{"formula": "C9H16O", "sg": "#144", "xc": "ML-r²SCAN+rVV10", "Poisson's ratio ν": 0.285}
{"formula": "V7Ga10Fe4", "sg": "#155", "xc": "ML-DFT-r2SCAN", "Poisson's ratio ν": 0.250}
{"formula": "FeSc2AlO6", "sg": "#72", "xc": "ML-r²SCAN+U", "Poisson's ratio ν": 0.291}
{"formula": "YbIr", "sg": "#221", "xc": "ML-DFT-r2SCAN", "Poisson's ratio ν": 0.342}
{"formula": "Cs2Na4Pb3O9", "sg": "Pmmn", "xc": "ML-DFT-r2SCAN", "Poisson's ratio ν": 0.309}
{"formula": "YMg5Ge6", "sg": "#10", "xc": "ML-DFT-r2SCAN", "Poisson's ratio ν": 0.334}
{"formula": "MgIn2Co9As7", "sg": "#62", "xc": "ML-DFT-r2SCAN", "Poisson's ratio ν": 0.275}
{"formula": "ErMoS4F", "sg": "#14", "xc": "ML-DFT-r2SCAN", "Poisson's ratio ν": 0.289}
{"formula": "Ca2U7Zn15Si7Ru9", "sg": "#25", "xc": "ML-DFT-r2SCAN", "Poisson's ratio ν": 0.281}
{"formula": "LiGaGe4O10", "sg": "#13", "xc": "ML-DFT-r2SCAN", "Poisson's ratio ν": 0.287}
{"formula": "Sr3AuAl4", "sg": "#147", "xc": "ML-DFT-r2SCAN", "Poisson's ratio ν": 0.281}
{"formula": "La4Ag", "sg": "#12", "xc": "ML-DFT-r2SCAN", "Poisson's ratio ν": 0.275}
{"formula": "YGaAl", "sg": "Pnma", "xc": "ML-DFT-r2SCAN", "Poisson's ratio ν": 0.221}
{"formula": "Ca2In3Ir2Ga", "sg": "#8", "xc": "ML-DFT-r2SCAN", "Poisson's ratio ν": 0.313}
{"formula": "La5Sc3SiSe9", "sg": "C2/c", "xc": "ML-r²SCAN+rVV10", "Poisson's ratio ν": 0.281}
{"formula": "VSc3B4", "sg": "#25", "xc": "ML-DFT-r2SCAN", "Poisson's ratio ν": 0.160}